Estimates, from a fitted model

compound | ML-estimated energy gap [eV]
Mo<sub>0.98</sub>W<sub>0.02</sub>Te<sub>2</sub>: 0.9
Sr2ZnSn2S7 [C2/c]: 2.7
AuClF<sub>6</sub>: 3.1
Y1.88Dy0.12Si2O7: 7.1
CsCa<sub>0.98</sub>Tm<sub>0.02</sub>Br<sub>0.31</sub>I<sub>2.69</sub>: 5.2
K<sub>0.4</sub>CaScCu<sub>0.6</sub>S<sub>3</sub>: 2.0
ErNi0.9024SbPt0.0576: 0.14
BiHgSe<sub>2</sub>I: 1.4